These calculated values have been blurred a little, so none is exact

formula & symmetry & case & functional & remark & transition level below conduction band (+6/+4) [eV] \\
\hline
monoclinic HfO2 & P21/c & 1NN complex of S at a site normally held by O with Zr at a site normally held by Hf & approximate HSE06 & S_O–Zr_Hf(+6) has rearranged away from the named sites; S_O–Zr_Hf(+6) may not be converged & 4.73 \\